Approximate values from a learned model for possibly hypothetical materials.

At the ML-r2SCAN+rVV10 with HSE06 band edges level, the SnSb2Te4(0001)/AlInAs2(100) [zincblende (110)] heterojunction shows a valence band lineup (SnSb2Te4 measured from AlInAs2) of 0.25 eV.
At the ML-r2SCAN+rVV10 with HSE06 band edges level, the Ba4As2O(101)/Mg3Nb6O11(0001) heterojunction shows a valence band lineup (Ba4As2O measured from Mg3Nb6O11) of -0.03 eV.